Estimates for ideal, clean interfaces

[ML-predicted r2SCAN+rVV10] Fm-3m ZrC(100) on P42/mnm MgSb2O6(100) (remark: this method failed a lab check: work of separation): work of separation = 1.87 J/m2
[ML-predicted r2SCAN+rVV10] Cmcm AgCuS(010) on Pnma SrSnO3(010): work of separation = 0.83 J/m2
[ML-predicted r2SCAN+rVV10] CsCl-type TiRe (100) on a fluorite-type PtIn2 (110) substrate: work of separation = 3.15 J/m2
[ML-predicted r2SCAN+rVV10] I41/amd YSi2(101) on R-3m MoB2(01-12): work of separation = 2.75 J/m2